The ML-estimated band gap of Mn₀.₉₄Ca₀.₀₆O lies near 4.51 electron volts.
Pr₂.₉₁Dy₀.₀₉TaO₇ [Cmcm] features an ML-estimated band gap of 4.42 electron-volts.
RT ML-estimated band gap of BaGa2TiS6: 2.10 electronvolts
Worth remembering: TaRb₃Te₄ has an ML-estimated bandgap of 1.76 electron volts.